Properties predicted by machine learning for possibly hypothetical materials (not simulated directly)

Calculations on Fd-3m Bi2Ru2O7(100) on C2/m CuAl(001) with ML-r²SCAN+rVV10 (remark: this method failed a lab check) yield a work of separation of 3.17 J/m².

Calculations on the tetragonal TiAl(110)/rhombohedral Ba3As2O8(0001) interface, fit 4 with ML-r²SCAN+rVV10 (remark: this method failed a lab check) yield a work of separation of 0.66 J/m².